Predictions of a model fitted to DFT for known or invented materials (not first-principles results).

CaTbMo<sub>2</sub>O<sub>8</sub> (I-4) by ML-r²SCAN+U and HSE06 → maximum k_t² 0.2 %
NbVCu (P4/nmm) by ML-r²SCAN → C66 75 GPa
ordered HfTe<sub>1.5</sub>S<sub>0.5</sub> (P-3m1) by ML-r²SCAN+rVV10 → ratio of absorption cross-section to particle volume for a small sphere suspended in water at wavelengths of 400 to 700 nm 17 μm²/μm³
Zr<sub>5</sub>Ge<sub>5</sub>Te<sub>9</sub>O<sub>6</sub> (R-3m), at T = 300 K by ML-r²SCAN+rVV10 → lattice heat diffusivity 1.9 mm²/s
YCuO<sub>2</sub>(10-10) slab (P6<sub>3</sub>/mmc), from the bulk band edges by ML-HSE → EA 1.8 eV
rubidium calcium bromide (Pnma) by ML-r²SCAN+rVV10 and r²SCAN → largest ω<sub>LO</sub> among the polar modes 248 1/cm
BaLaCuCoO<sub>5</sub> (P4mm) by ML-r²SCAN+U shifted to the HSE06 gap → energy at which direct absorption first reaches 10 per micrometre 2.9 eV
TiCo<sub>4</sub>Cu (F-43m) by ML-r²SCAN → energetic preference for ferromagnetism over the lowest-lying alternative ordering 65 meV per magnetic atom
N<sub>18</sub>H<sub>20</sub> (P-1) by ML-r²SCAN+rVV10 shifted to the HSE06 gap → refractive index at 589 nm 1.7
Mo(110) on K-ended KMgF3(001) (cubic perovskite structure) by ML-r²SCAN+rVV10 (remark: this method failed a lab check) → Young–Dupré contact angle 153 °
Si<sub>0.52</sub>Y<sub>0.27</sub>Al<sub>0.21</sub>O<sub>1.237</sub>N<sub>0.349</sub> glass by ML-r²SCAN with HSE06's shift (remark: a learned potential made the glass; this method failed a lab check) → refractive index at 633 nm 1.79
SrPbBi2TiTa2O12 (I4mm) by ML-HSE → predicted direct gap E<sub>g</sub>^dir 3.6 eV
CuBSe<sub>2</sub> (Pna2<sub>1</sub>) by ML-r²SCAN+rVV10 shifted to the HSE06 gap → refractive index at 589 nm 3.0
CrPd<sub>5</sub>Zn<sub>4</sub> (P4/mmm) by ML-r²SCAN → Debye temperature T<sub>D</sub> 332 K
GaIr<sub>3</sub>Si<sub>7</sub> (R-3c) by ML-r²SCAN → lowest plasmon energy ħω_pl 21 eV
MgTiPtZn (F-43m) by ML-r²SCAN → predicted direct gap E<sub>g</sub>^dir 0.9 eV